Estimates for ideal, clean interfaces

Q: What does ML-r²SCAN+rVV10 give for HfTe<sub>2</sub> (0001) deposited on Ag<sub>3</sub>AsS<sub>4</sub> (010) (remark: this method failed a lab check: work of separation)?
A: The separation work is 0.33 J m-2.

Task: estimate the ML-r²SCAN+rVV10 result for Fm-3m Rb2Se(111) on P-3m1 Ba3MgNb2O9(0001).
Answer: separation work 0.97 J m-2